graphite/1L GaTe contact by ML-r2SCAN+rVV10 with HSE06 band edges (remark: this method failed a lab check) => electron injection barrier 1.05 eV
MgCu2Te2 in I41/amd by ML-DFT (r2SCAN) => incompressibility 43.3 GPa